Estimated by a model fitted to DFT

crystal; functional; work of separation [J/m²]
LiGa (111) (Fd-3m) with a TiTc (111) (Pm-3m) overlayer; estimated r²SCAN+rVV10; 3.3